Estimated by a model fitted to DFT

crystal & case & method & binding energy (positive if they attract) (between neutral defects) [eV] \\
\hline
m-HfO$_{2}$ & barium-chromium pair (Ba$_{\mathrm{Hf}}$–Cr$_{\mathrm{i}}$) & surrogate HSE & 4.92 \\